## PtY5Sb2 in #62, (210) slab
ML-DFT-r2SCAN results
work function Φ: 3.3 eV